Predictions of a model fitted to DFT (not calculations)

Q: What does ML-r2SCAN give for the (001) surface of Sc5Pd6In (Immm)?
A: The WF is 3.87 eV.

Q: What does ML-r2SCAN give for Rh3Y (10-14) (R-3m)?
A: The WF is 3.96 eV.